Machine-learning estimates, not calculations

According to ML-estimated r2SCAN+rVV10, Cu₂SnTe₃ (010)/ferroelectric orthorhombic ZrO₂ (100) (remark: this method failed a lab check: work of separation) has a work of separation W_sep of 0.31 J/m^2.
According to ML-estimated r2SCAN+rVV10, P-3m1 TiSe2(0001) on Pnma ZrGe(010) has a work of separation W_sep of 1.25 J/m^2.
At the ML-estimated r2SCAN+rVV10 level, Sc₂C (101̄0)/GaP (100) (remark: this method failed a lab check: work of separation) shows a work of separation W_sep of 2.95 J/m^2.
According to ML-estimated r2SCAN+rVV10, NiAl (110)/V₂AlC (0001) has a work of separation W_sep of 4.45 J/m^2.
At the ML-estimated r2SCAN+rVV10 level, Pbcn W2C(101) on R-3m Pt3Te4(0001) shows a work of separation W_sep of 2.27 J/m^2.
At the ML-estimated r2SCAN+rVV10 level, SrRuO₃ (100)/BaF₂ (110) (remark: this method failed a lab check: work of separation) shows a work of separation W_sep of 0.72 J/m^2.
At the ML-estimated r2SCAN+rVV10 level, Im-3m Mo(110) on P63/mmc Ru(0001) shows a work of separation W_sep of 5.49 J/m^2.
According to ML-estimated r2SCAN+rVV10, PdCoO₂ (011̄2)/hexagonal NbN (101̄1) has a work of separation W_sep of 3.5 J/m^2.
According to ML-estimated r2SCAN+rVV10, ZrSiS (001)/Sc₂C (011̄1) has a work of separation W_sep of 1.46 J/m^2.
According to ML-estimated r2SCAN+rVV10, GaSb (100)/SrSe (100) has a work of separation W_sep of 0.61 J/m^2.
According to ML-estimated r2SCAN+rVV10, PdCoO₂ (0001)/Sr₂Si (001) (remark: this method failed a lab check: work of separation) has a work of separation W_sep of 3.54 J/m^2.
According to ML-estimated r2SCAN+rVV10, AlGaAs₂ (100) [zincblende (110)]/AgInS₂ (110) has a work of separation W_sep of 1.63 J/m^2.
At the ML-estimated r2SCAN+rVV10 level, P4/mmm CuAu(110) on Pm-3m TiRe(110) shows a work of separation W_sep of 4.26 J/m^2.
According to ML-estimated r2SCAN+rVV10, CuSe₂ (010)/LaCuO₃ (011̄2) has a work of separation W_sep of 0.98 J/m^2.
According to ML-estimated r2SCAN+rVV10, the Al₂O₃ (0001) (corundum type)/Ba (110) interface (remark: this method failed a lab check: a work of adhesion's change between two substrates) has a work of separation W_sep of 1.59 J/m^2.
According to ML-estimated r2SCAN+rVV10, As (0001)/ZnO (0001)A (remark: this method failed a lab check: work of separation) has a work of separation W_sep of 0.68 J/m^2.